amorphous SiO2/HfO2 with an oxide layer of Sn, at 3.6×10¹⁴ cations/cm²
functional: ML-r²SCAN
remark: a learned potential made the glass; this method failed a lab check; the HfO2 is largely crystalline
ΔVT: -0.016 V

Ti3Ni2Al (Pmc21)
functional: ML-r²SCAN
Drude plasma frequency: 1.79 eV

Ni8Au (I4/mmm), (100) surface
functional: ML-r²SCAN
vacuum work function: 4.53 eV

Sc₂InAsO₆ (R3)
functional: ML-r2SCAN+U
remark: without LO-TO splitting
top zone-centre optical mode: 653 cm-1

Ir with Hg in solid solution (750 K)
functional: ML-r²SCAN
Gibbs energy of GB segregation: -0.97 eV

Sb₄SSe₅ (P2₁/m), (301) facet
functional: ML-r2SCAN+rVV10
surface energy σ: 0.26 J m-2

P63/mmc PtSn(10-11) on R-3 CrCl3(0001)
functional: ML-r2SCAN+rVV10 with HSE06 band edges
remark: this method failed a lab check
Schottky barrier to the conduction band: 0.84 eV

GeSb₃Se₆ (R3)
functional: ML-r²SCAN
resistivity ρ at 300 K: 163 micro-ohm cm

rhombohedral AlF₃(011̄2)/cubic NbO(100)
functional: ML-r2SCAN+rVV10
remark: this method failed a lab check
work of interfacial separation: 1.48 J m-2

NiAl on top of InAs(001)
functional: ML-r²SCAN
interfacial energy: 1.30 J m-2

Mg2TeSe (P4/mmm), F on Se's site, in the growth that favours it most
functional: ML-r2SCAN with HSE06 band edges
remark: further charges may be stable
ΔHf (EF = E_VBM + Eg/2): 0.49 eV

crystalline Mo3Zn on amorphous HfO2
functional: ML-r²SCAN
remark: a learned potential made the glass; this method failed a lab check
effective workfunction Φ_eff: 4.02 eV

TaPd₃ on top of InAlAs₂(110)
functional: ML-r2SCAN with HSE06 band edges
remark: this method failed a lab check
Schottky barrier to the conduction band: 0.55 eV

Cu₂NiInS₄ (I4̄2m)
functional: ML-HSE
predicted band gap: 0.14 eV

Ni₂SbTe (P6̄m2)
functional: ML-r²SCAN
Drude plasma frequency: 5.52 eV

Pb(001) in contact with fluorite-type CdF₂(111)
functional: ML-r2SCAN+rVV10 with HSE06 band edges
Schottky barrier to the conduction band: 0.20 eV

bilayer AgInAs2Se6
functional: ML-r2SCAN+rVV10
remark: this method failed a lab check
interlayer separation energy: 0.281 J m-2

yttrium borate (R3̄c)
functional: ML-GW (G₀W₀@HSE06)
predicted band gap: 8.61 eV

CaGd2Po4 (P2/m), neutral Gd vacancy, Gd-rich
functional: ML-r2SCAN+rVV10
energy of formation: 5.71 eV

Os (P63/mmc), dilute Pt solute
functional: ML-r²SCAN
dissolution energy from the elemental solute: 0.61 eV

two-layer CaPSe₃
functional: ML-r2SCAN+rVV10
remark: this method failed a lab check
interlayer separation energy: 0.215 J m-2

RbBa₆Ca₂MgMn₄As₉ (Imm2)
functional: ML-HSE
predicted band gap: 1.33 eV

HgCd2S3 (Cc), V on Cd's site
functional: ML-DD-RSH-CAM
remark: further charges may be stable
(0/+) donor level above the valence band: 1.64 eV

Cmce CoGe2(110) on F-43m CdS(100)
functional: ML-r2SCAN+rVV10 with HSE06 band edges
remark: this method failed a lab check
Schottky barrier to the conduction band: 0.53 eV

CaHg₃Te₁₄Pb₆W₄ (P1)
functional: ML-r2SCAN+rVV10
E_form: -0.27 eV/atom

bcc Mo(110)/cubic PtSn₂(110)
functional: ML-r2SCAN+rVV10
remark: this method failed a lab check
work of interfacial separation: 2.91 J m-2

Pt₃Sn on top of 6H-SiC(0001̄)
functional: ML-r2SCAN with HSE06 band edges
remark: this method failed a lab check
Schottky barrier to the conduction band: 0.79 eV

CuAlSiTe₄ (Pc)
functional: ML-r2SCAN+rVV10
effective mass of holes: 0.55 mₑ

Ga₂IrO₅ (P2/m), (001) facet
functional: ML-r²SCAN
vacuum work function: 6.29 eV

Cd₂SnSiP₄ (I4̄), Sn antisite on the Cd site
functional: ML-HSE
remark: further charges may be stable
(0/+) donor level above the valence band: 1.47 eV

K₂Sr₂AlCoNi₂O₁₂ (P1)
functional: ML-HSE
predicted band gap: 2.51 eV

Sr₈ScAl₃Br₄O₁₂ (P4/nmm)
functional: ML-r²SCAN
directionally averaged lattice thermal conductivity κl at room temperature for a monoisotopic composition (Peierls–Boltzmann equation, r2SCAN): 2.61 W m-1 K-1